## Mg2ZnIn4Ga2S12 (space group P-1), Mn on S's site
an ML model of the study of a defect (r2SCAN+rVV10, against HSE06's band edges) results
remark: further charges may be stable
defect's formation energy in mid-gap, under the growth that favours it: 1.74 eV

## nickel (Ni) (space group Pm-3n, No. 223), single bismuth impurity atom
ML-r2SCAN meta-GGA results
heat of solution from its element: 1.72 eV

## Li7TaTe6 (space group R3, No. 146), tungsten incorporated on the tantalum sublattice
ML-HSE06 hybrid DFT results
remark: further charges may be stable
transition level above valence band (0/-1): 1.66 eV

## YInTe3 (space group Cmc2_1, No. 36)
ML-HSE06 hybrid DFT results
estimated band gap: 1.32 eV